Machine-learning estimates, not calculations

tetragonal GeO2(101) covered by hexagonal Ru(10-10)
functional: ML-r²SCAN+rVV10
remark: this method failed a lab check: work of separation
separation work: 2.64 J/m2

tetragonal AgGaSe2(110) covered by cubic ScSb(100)
functional: ML-r²SCAN+rVV10
remark: this method failed a lab check: work of separation
separation work: 0.76 J/m2

fcc Cu(111) covered by TaN(10-10) (P-6m2)
functional: ML-r²SCAN+rVV10
separation work: 1.88 J/m2

Im-3m Ta(100) on R-3m TlSbTe2(11-20)
functional: ML-r²SCAN+rVV10
remark: this method failed a lab check: work of separation
separation work: 2.74 J/m2

Fm-3m MgS(100) on Ima2 Sr2In2O5(100)
functional: ML-r²SCAN+rVV10
separation work: 1.53 J/m2

rhombohedral RbHoS2(11-20) covered by fcc Cu(111)
functional: ML-r²SCAN+rVV10
remark: this method failed a lab check: work of separation
separation work: 1.07 J/m2

C2/m NbSb2(001) on P-62m Pt2Ge(10-11)
functional: ML-r²SCAN+rVV10
separation work: 3.06 J/m2

Fm-3m Ni(100) on Cmcm FeAl6(001)
functional: ML-r²SCAN+rVV10
separation work: 4.43 J/m2

W(110) on Si-ended W5Si3(110) (W5Si3 structure)
functional: ML-r²SCAN+rVV10
remark: this method has passed no lab check, and failed one on pairs that react
ideal work of separation (W_sep): 4.23 J/m2

cubic ThN(100) covered by fcc Al(111)
functional: ML-r²SCAN+rVV10
separation work: 1.82 J/m2

cubic CdSe(110) covered by cubic CoAl(110)
functional: ML-r²SCAN+rVV10
remark: this method failed a lab check: work of separation
separation work: 1.37 J/m2

cubic LaPt2(110) covered by orthorhombic ZrSi(010)
functional: ML-r²SCAN+rVV10
separation work: 2.89 J/m2

tetragonal HfSiS(001) covered by orthorhombic CuTe(001)
functional: ML-r²SCAN+rVV10
separation work: 0.32 J/m2

tetragonal Ba2HfS4(110) covered by orthorhombic La3TaO7(110)
functional: ML-r²SCAN+rVV10
separation work: 0.92 J/m2

monoclinic LuNbO4(010) covered by monoclinic LuTaO4(010)
functional: ML-r²SCAN+rVV10
separation work: 2.09 J/m2

γ′-Cu3Al(021) covered by fcc Ag(100)
functional: ML-r²SCAN+rVV10
separation work: 2.25 J/m2

La(001)/MgB-ended MgB2(10−14) (aluminium diboride type) interface
functional: ML-r²SCAN+rVV10
remark: this method has passed no lab check, and failed one on pairs that react
ideal work of separation (W_sep): 2.39 J/m2

P63/mmc V2AlC(0001) on P6/mmm YCo5(0001)
functional: ML-r²SCAN+rVV10
separation work: 5.47 J/m2

P42/nmc HfO2(100) on Pa-3 PtAs2(110)
functional: ML-r²SCAN+rVV10
separation work: 1.01 J/m2

cubic Nb3Ge(111) covered by L10 NbIr(101)
functional: ML-r²SCAN+rVV10
separation work: 3.95 J/m2

tetragonal WSi2(110) covered by rhombohedral LaCuO3(01-12)
functional: ML-r²SCAN+rVV10
separation work: 4.35 J/m2

cubic YH2(110) covered by orthorhombic PtSi(101)
functional: ML-r²SCAN+rVV10
separation work: 2.28 J/m2

hexagonal Ta4AlC3(0001) covered by orthorhombic PtGe(001)
functional: ML-r²SCAN+rVV10
separation work: 3.59 J/m2

Pm-3m HfRu(111) on P42/mnm RuO2(100)
functional: ML-r²SCAN+rVV10
separation work: 3.72 J/m2